Estimated by a model fitted to DFT

{"formula": "platinum monogermanide (011)/Co2FeGa(111) interface", "xc": "surrogate r2SCAN+rVV10", "work of separation W_sep [J m⁻²]": 3.3}
{"formula": "β-Co(100)/YIr2(100) interface", "xc": "surrogate r2SCAN+rVV10", "work of separation W_sep [J m⁻²]": 3.5}